Rough figures, taken from calculations and perturbed at random

With approximate HSE, we obtain for Ti on Hf's site next to a vacancy of O in monoclinic HfO2 (P21/c) an acceptor ionization energy (−1/0) of 4.73 eV.

With approximate HSE, we obtain for Hf on In's site next to W on In's site in InGaZnO4 (P2/m) (an ordered alloy) an E_bind (isolated defects minus complex) for Hf_{In}• + W_{In}•• -> (Hf_{In}–W_{In})••• of -0.47 eV.

With approximate HSE, we obtain for the Ga–Cl complex (Ga_{Zr}–Cl_{O}) in monoclinic ZrO₂ a charge-state transition level (−2/0) referenced to the VBM of 5.05 eV.

Calculations on the Hf–Cl complex (Hf_{Al}–Cl_{O}) in alpha-Al₂O₃ (#167) with approximate HSE (remark: Cl_O–Hf_Al(0) has rearranged away from the named sites; the host may rearrange around Cl_O–Hf_Al(0); the host may rearrange around Cl_O–Hf_Al(-2)) yield a charge-state transition level (−2/0) referenced to the VBM of 7.13 eV.

Calculations on the vacancy–Zr complex (V_{O}–Zr_{Ga}) in monoclinic Ga₂O₃ with approximate HSE (remark: Zr_Ga–v_O(+3) has rearranged away from the named sites) yield an E_bind (isolated defects minus complex) for Fermi energy at mid-gap of -0.61 eV.

With approximate HSE, we obtain for Hf on Y's site next to a vacancy of Y in cubic Y2O3 (Ia-3) an E_bind (isolated defects minus complex) for Fermi energy at mid-gap of 1.34 eV.

With approximate HSE, we obtain for the vacancy–Zn complex (V_{Al}–Zn_{Al}) in AlN (remark: Zn_Al–v_Al(-4) may not be converged; Zn_Al–v_Al can rearrange into a lower defect; v_Al can rearrange into a lower defect) an E_bind (isolated defects minus complex) for Zn_{Al}′ + V_{Al}′′′ -> (Zn_{Al}–V_{Al})′′′′ of -1.26 eV.

With approximate HSE, we obtain for As on N's site next to Mg on Ga's site in wurtzite GaN (P63mc) (remark: As_N–Mg_Ga can rearrange into a lower defect) a charge-state transition level (−1/0) under the CBM of 1.52 eV.

Calculations on the Sn–B complex (Sn_{Si}–B_{Si}) in α-quartz SiO₂ (#154) with approximate HSE (remark: the host may rearrange around B_Si–Sn_Si(+1)) yield a charge-state transition level (0/+1) referenced to the VBM of 0.45 eV.

With approximate HSE, we obtain for the Sc–P complex (Sc_{Si}–P_{Si}) in 4H-SiC (#186) a charge-state transition level (0/+1) referenced to the VBM of 0.68 eV.

Calculations on the Si–Mg complex (Si_{Hf}–Mg_{Hf}) in HfZrO₄ (#7) (compositionally ordered alloy) with approximate HSE (remark: the host may rearrange around Mg_Hf–Si_Hf(+1); a lower state of Mg_Hf–Si_Hf(+1) may be missing; the host may rearrange around Mg_Hf(0)) yield an E_bind (isolated defects minus complex) for Mg_{Hf}× + Si_{Hf}• -> (Mg_{Hf}–Si_{Hf})• of 1.37 eV.

With approximate HSE, we obtain for the Be–Be complex (Be_{Ga}–Be_{Ga}) in GaAs an E_bind (isolated defects minus complex) for Fermi energy at mid-gap of -0.85 eV.

With approximate HSE, we obtain for the vacancy–Se complex (V_{In}–Se_{P}) in InP (remark: Se_P–v_In can rearrange into a lower defect; v_In(0) can rearrange into a lower defect; the host may rearrange around v_In(0); v_In can rearrange into a lower defect) an E_bind (isolated defects minus complex) for neutral defects of 1.56 eV.

Calculations on the Sn–Al complex (Sn_{Ge}–Al_{Ge}) in Ge with approximate HSE yield an E_bind (isolated defects minus complex) for neutral defects of 0.04 eV.

With approximate r²SCAN, we obtain for diffusion of Ti-site In via Ti vacancies in anatase TiO₂ (#141) (-5 charge state) (remark: The guest and the vacancy have formal charges of one sign, so they may repel, and be kept together only by the definition) a migration energy along [0 1 0] of 2.11 eV.

With approximate HSE, we obtain for the Zn–N complex (Znᵢ–N_{O}) in ZnO an E_bind (isolated defects minus complex) for neutral defects of 3.1 eV.

Calculations on the Sb–N complex (Sb_{Si}–N_{Si}) in Si with approximate HSE yield an E_bind (isolated defects minus complex) for neutral defects of 1.5 eV.

With approximate HSE, we obtain for the C–Al complex (C_{O}–Al_{In}) in cubic In₂O₃ a charge-state transition level (+2/+4) referenced to the VBM of 2.56 eV.

With approximate HSE, we obtain for the Si–Si complex (Si_{N}–Si_{N}) in β-Si₃N₄ a charge-state transition level (−2/0) referenced to the VBM of 4.97 eV.

Calculations on Cl on Te's site next to P on Te's site in ZnTe (F-43m) with approximate HSE yield an E_bind (isolated defects minus complex) for Cl_{Te}• + P_{Te}′ -> (Cl_{Te}–P_{Te})× of 0.35 eV.